ML-r²SCAN gives the (1 0 -1) surface plane of Sc2SbN3 (space group C2/m, No. 12) an E_ads(H) from r2SCAN of -0.3 eV.